Wherever a method is named below, the value is a machine-learned estimate of what it would give, not a calculation or measurement. Some random noise has been added.

According to estimated HSE06, the association energy (> 0 is attractive) for neutral pair from neutral constituents for the C-Co pair (C(S)–Coᵢ) in 2H-tungsten disulfide (P6₃/mmc, No. 194) equals 2.0 eV.
In this work, the relaxed film-substrate work of separation for the interface between Au(001) and MoB2(10-14) (rhombohedral MoB2 structure) containing N impurities at 2.9e14 cm⁻² (remark: not checked against measurements) at the estimated r²SCAN level is 1.70 J/m^2.
The predicted interfacial work of separation for the Ru(0001)/HfO2(001) (tetragonal zirconia structure) interface after the addition of 6.5e14 atoms/cm² of F (remark: not checked against measurements), using estimated r²SCAN, is 1.9 J/m^2.
Here the binding energy (neutral pair from neutral constituents, energy cost of separating the pair) for a Tiᵢ-Zrᵢ pair in Si is given by estimated HSE06 as 1.1 eV.
The estimated HSE06 data give the binding energy (cost of moving the two defects far apart, all species neutral) for one S atom in place of a host Se atom paired with an adsorbed Ag atom at nearest-neighbour distance in monolayer MoSe2 as 0.48 eV.
Estimated segregation energy per atom (most stable interface position minus a position inside the semiconductor) for the In_Si substitutional defect located at the Si(110)/Ta3Sn (relaxed from COD 4123983) boundary (remark: an idealized interface) (estimated r²SCAN): -1.2 eV.
Entry for the complex formed when an interstitial Fe atom joins a vacancy decorated with four Mg on adjacent substitutional sites in diamond cubic Si (Fd-3m): estimated HSE06 interstitial trapping energy (energy before capture minus energy after, neutral charge states throughout) = 2.68 eV.
The table lists the estimated HSE06 Eb (> 0 is attractive) for neutral pair from neutral constituents for a sodium–chromium defect pair (Na_i–Cr_Zn) in cubic zinc(II) sulfide as 0.7 eV.
The estimated HSE06 result for the pairing energy (isolated defects minus complex) for neutral pair from neutral constituents of N on Si's site next to interstitial Mn in diamond cubic Si (Fd-3m) is 2.1 eV.
The estimated HSE06 prediction for the E_b for neutral defects (isolated defects minus complex) of the As_O–V_O center in ordered Hf₀.₅Zr₀.₅O₂ (Pc, chemically ordered alloy) is about 3.3 eV.
